Surrogate-model predictions

Compound	Theory	Remark	W_sep [J m⁻²]
Os(0001) coating on rutile-structured GeO₂(100)	surrogate r2SCAN+rVV10	this method failed a lab check: a work of adhesion's change between two substrates	1.34
tetragonal Ta₂Ni(211) deposited on orthorhombic LaScO₃(111)	surrogate r2SCAN+rVV10	this method failed a lab check: work of separation	2.38
hexagonal MoN(10-10) deposited on orthorhombic YGe₃(010)	surrogate r2SCAN+rVV10	-	2.74
Fm-3m CoSi2(111) on P42/mbc SeO2(100)	surrogate r2SCAN+rVV10	this method failed a lab check: work of separation	0.86
cubic CaO(100) deposited on orthorhombic Rb₂S₅(001)	surrogate r2SCAN+rVV10	-	0.39
tetragonal Ba₂Nb₅O₉(001) deposited on γ′-Cu₃Al(021)	surrogate r2SCAN+rVV10	-	1.41
Fm-3m HgF2(110) on Pnma MoO3(100)	surrogate r2SCAN+rVV10	-	0.2
Pnma CoB(210) on Pnma Ir2Si(001)	surrogate r2SCAN+rVV10	-	3.78
hexagonal TaSi₂(10-11) deposited on AlB2-type ThNi₂(0001)	surrogate r2SCAN+rVV10	-	4.71
Pm-3m ScRh3(111) on P63/mmc Lu(0001)	surrogate r2SCAN+rVV10	-	4.22
bcc Cs(111) deposited on paraelectric BaAl₂O₄(0001)	surrogate r2SCAN+rVV10	this method failed a lab check: work of separation	0.63
B2 ErMg(111) deposited on hexagonal YCu₅(11-21)	surrogate r2SCAN+rVV10	-	2.75